Estimates, from a fitted model

compound | ML-estimated elastic modulus [GPa]
Nb₀.₇₅Ti₀.₂₅C₀.₈₆N₀.₁ (No. 225) 460
HfO₇Ta₂ 240
CCa₈Ge₂In₉ 65
Sc1.6Lu0.4Si2O7 210
Nb2As3 210
ScTc2 130
TiWC2 519
LaEr₀.₀₈V₅.₇₉ 90
CoGe₂Pr₂ 110
Mo0.8999W0.0091C2 539
Zr7Fe6 130
NiS₃ 90
Zr₀.₉₇Y₀.₀₃O₁.₉₂₆ 230
Li₃N₃W 100
AgCoO₄V 90
Cd₀.₅₆Ir₃.₄₄ 430